Estimates from a network trained on simulations (not first-principles results).

Within ML-RPBE, the (013) surface of La4AlGe3 in Pmm2 is found to have an adsorption energy of H by RPBE of -0.5 eV. amorphous ZrO2 with a crystalline Nb3HfC4 metal gate, with 7 O/nm² at the interface was studied in ML-r²SCAN (remark: a learned potential made the glass; this method failed a lab check), where its effective work function equals 3.9 eV. hexagonal SrLa3Mg4In2Pd8 in P6_3/mmc was studied in ML-r²SCAN, where its plasma frequency equals 3.4 eV. tetragonal Ba2TeSe2 in I4/mmm was studied in ML-r²SCAN+rVV10, where its formation energy equals -1.9 eV/atom. Within ML-r²SCAN, cubic TaW3Fe4 in Im-3m is found to have a bulk modulus of 236 GPa. Within ML-LDA, the tetragonal Ni2PdSi(001) surface in P4/mmm is found to have a work function of 4.9 eV. tetragonal MgH2(100)/tetragonal CuInSe2(110) was studied in ML-r²SCAN+rVV10 (remark: this method failed a lab check), where its work of separation equals 0.7 J/m². Within ML-r²SCAN, Sn6N5 in P-31m is found to have a phonon-limited resistivity at 300 K of 51 μΩ cm.